# Surrogate-model predictions for known or invented materials (not first-principles results)

compound	space group	system	method	remark	result
Zn2Cu2ScYP4	P-421m, #113	-	ML-HSE06	-	estimated bandgap energy 0.58 eV
PrO4N	Pcca, #54	-	ML-r2SCAN	-	r2SCAN high-frequency relative permittivity 3.36
Sn2BaTi6	P-62m, #189	-	ML-r2SCAN	-	plasma energy ħω_p 1.51 eV
amorphous (SnO2)0.559(Ga2O3)0.242(ZnO)0.199	-	-	ML-r²SCAN with HSE06's shift	a learned potential made the glass; this method failed a lab check	estimated Eg (Tauc) 2.48 eV
InBaIO6(0001) surface	P312, #149	from the bulk band edges	ML-HSE06	-	valence band maximum below the vacuum level 5.49 eV
Y6MgSn2S14	P3	Y vacancy, in the growth that favours it most	ML-r²SCAN+rVV10 with HSE06 band edges	further charges may be stable	formation energy for EF in the middle of the band gap 1.79 eV
Sc4La3Ge4	Immm, #71	-	ML-r2SCAN	without LO-TO splitting	highest phonon wavenumber at q = 0 (without LO–TO splitting) 249 cm⁻¹
crystalline Hf3TiN4/Al2O3, with 2 interfacial O atoms per nm²	-	-	ML-r2SCAN	a learned potential made the glass	unrelaxed work of separation 3.69 J m-2
β-Al1.25In0.5Ga0.25O3/β-Al1.25Ga0.75O3 on β-Ga2O3(001)	-	-	an ML model of a dielectric-dependent hybrid+SOC	this method failed a lab check	valence-band offset (β-Al1.25In0.5Ga0.25O3 minus β-Al1.25Ga0.75O3) 0.11 eV
B2 InPd(211) surface	-	-	ML-r2SCAN	-	work function Φ 4.46 eV
amorphous Si66Mg21Y13 oxynitride with 5% N	-	-	an ML model of a learned potential	-	dens. 2.84 g/cm3
Ca4Sb2O7	P-3m1, #164	-	ML-DD-r²SCANH with spin-orbit coupling	-	estimated bandgap energy 4.17 eV
GaCoLa	P21/c, #14	-	ML-r2SCAN	-	bulk modulus 66 GPa
Sr2Mg2Sb2S	I4/mmm	-	ML-r²SCAN+rVV10	-	effective mass of electrons 0.28 m_e
MgCl2·6H2O	C2/m, #12	-	ML-HSE06	-	estimated bandgap energy 6.57 eV
MgAl2C2(10-11) deposited on RbAu(100)	-	-	ML-r²SCAN+rVV10 with HSE06 band edges	-	valence-band offset (MgAl2C2 minus RbAu) 0.35 eV
Ir2Hf(112) surface	I41/amd, #141	-	ML-LDA	-	surface energy per unit area 2.96 J m-2
Na3Hg2B2O17	P-1	-	ML-r2SCAN	-	optical permittivity ε_opt 3.11
NaF	Fm-3m	at 300 K	ML-r²SCAN+rVV10	-	monoisotopic lattice thermal conductivity 13.8 W/(m K)
GdKTe2	R-3m, #166	300 K	ML-r²SCAN+rVV10	-	monoisotopic lattice thermal conductivity 3.22 W/(m K)
B3H3BrO2	P21/c, #14	-	ML-r²SCAN+rVV10	-	effective mass of electrons 2.8 m_e
PdPtSi2	P21/m	(111) surface	ML-RPBE	-	DFT-RPBE CO adsorption energy -0.62 eV
amorphous S62Ta29Mg9 oxynitride with 24% N	-	-	ML-HSE06	a learned potential made the glass	estimated gap with tail states 3.43 eV
Al2Ca5Si2N8	Pbcn, #60	-	ML-r2SCAN	-	optical permittivity ε_opt 4.79